Estimates, from a fitted model

ML-estimated E_g [eV]:
GaCdI₃Br₂: 3.3
SrAlBrO₂: 5.8
Ba₂ZnCu₂(SO)₂: 2.6
BaTcF₉: 3.2
MnZnS₂: 3.4
Na₃Mo₃PO₁₃: 3.6
Cs₂Sn₀.₆Ge₀.₄I₅Br: 1.3
RbPb₀.₁₂Sn₀.₈₈I₃ (Pnma, orthorhombic): 1.4